Machine-learning estimates, not calculations

compound  method  remark  interfacial work of separation [J/m2]
film of cubic LaPb3(110) on CdI2-type PdTe2(0001)  ML-r2SCAN+rVV10  -  1.3
Be(0001) on TiO2(101) (anatase structure)  ML-r2SCAN+rVV10  this method failed a lab check: a work of adhesion's change between two substrates  0.9
film of cubic Fe(110) on orthorhombic Ti6Ge5(110)  ML-r2SCAN+rVV10  -  4.4
I4/m Ti4O5(100) on Immm K2PtS2(011)  ML-r2SCAN+rVV10  this method failed a lab check: work of separation  0.7
film of Pd(111) on RhSi(110) (FeSi type)  ML-r2SCAN+rVV10  this method has passed no lab check, and failed one on pairs that react  3.8
film of tetragonal Ta2Si(101) on hexagonal LaSeF(10-10)  ML-r2SCAN+rVV10  this method failed a lab check: work of separation  0.9
film of cubic Cs2TeBr6(111) on rhombohedral KDyS2(0001)  ML-r2SCAN+rVV10  -  0.4
film of γ-Ni(100) on cubic ZrN(100)  ML-r2SCAN+rVV10  -  3